| formula | symmetry | functional | remark | result |
|---|---|---|---|---|
| LiZn2AlS4 | P-42m | ML-DD-r²SCANH with spin-orbit coupling | - | estimated energy gap 4.7 eV |
| Sc4Te3S3 | R3m | ML-HSE06+D3 | - | ΔE<sub>f</sub> -1.7 eV per atom |
| TlSr gate electrode on a-Al<sub>2</sub>O<sub>3</sub> | - | ML-r2SCAN | a learned potential made the glass; this method failed a lab check | effective metal work function 3.3 eV |
| P-43m Cu3NbS4(110) on P-421m BaS3(001) | - | ML-r²SCAN+rVV10 | this method failed a lab check | interface separation energy 0.7 J/m² |